{"formula": "interface between crystalline molybdenum monocarbide and a-Al₂O₃, with 4.5 O/nm² at the interface", "xc": "ML-r²SCAN", "remark": "a learned potential made the glass", "unrelaxed work of separation [J/m²]": 2.2}
{"formula": "interface between Lu₃Pd and a-Al₂O₃", "xc": "ML-r²SCAN", "remark": "a learned potential made the glass", "unrelaxed work of separation [J/m²]": 3.9}
{"formula": "interface between Tl₃Ir and a-ZrO₂", "xc": "ML-r²SCAN", "remark": "a learned potential made the glass", "unrelaxed work of separation [J/m²]": 0.3}
{"formula": "interface between crystalline nitinol and a-ZrO₂", "xc": "ML-r²SCAN", "remark": "a learned potential made the glass", "unrelaxed work of separation [J/m²]": 4.3}
{"formula": "crystalline ReC on amorphous Al2O3", "xc": "ML-r²SCAN", "remark": "a learned potential made the glass", "unrelaxed work of separation [J/m²]": 1.2}
{"formula": "interface between Ta₃Cu and a-Al₂O₃", "xc": "ML-r²SCAN", "remark": "a learned potential made the glass", "unrelaxed work of separation [J/m²]": 2.4}
{"formula": "In3W on amorphous Al2O3", "xc": "ML-r²SCAN", "remark": "a learned potential made the glass", "unrelaxed work of separation [J/m²]": 0.5}
{"formula": "crystalline PtW on amorphous Al2O3", "xc": "ML-r²SCAN", "remark": "a learned potential made the glass", "unrelaxed work of separation [J/m²]": 2.4}
{"formula": "FeSb on amorphous SiO2", "xc": "ML-r²SCAN", "remark": "a learned potential made the glass", "unrelaxed work of separation [J/m²]": 0.0}
{"formula": "interface between BiCa and a-HfO₂", "xc": "ML-r²SCAN", "remark": "a learned potential made the glass", "unrelaxed work of separation [J/m²]": 2.0}
{"formula": "interface between Ga₃Zr and a-Al₂O₃", "xc": "ML-r²SCAN", "remark": "a learned potential made the glass", "unrelaxed work of separation [J/m²]": 0.8}
{"formula": "crystalline Ti3WN4 on amorphous Al2O3 with 7 O/nm² between them", "xc": "ML-r²SCAN", "remark": "a learned potential made the glass", "unrelaxed work of separation [J/m²]": 3.8}
{"formula": "Al3Pd on amorphous HfO2 with 7 O/nm² between them", "xc": "ML-r²SCAN", "remark": "a learned potential made the glass", "unrelaxed work of separation [J/m²]": 3.4}
{"formula": "interface between RuTa and a-SiO₂", "xc": "ML-r²SCAN", "remark": "a learned potential made the glass", "unrelaxed work of separation [J/m²]": 1.7}
{"formula": "CrHf on amorphous ZrO2", "xc": "ML-r²SCAN", "remark": "a learned potential made the glass", "unrelaxed work of separation [J/m²]": 4.1}
{"formula": "crystalline Zn on amorphous Al2O3 with 2 O/nm² between them", "xc": "ML-r²SCAN", "remark": "a learned potential made the glass", "unrelaxed work of separation [J/m²]": 1.8}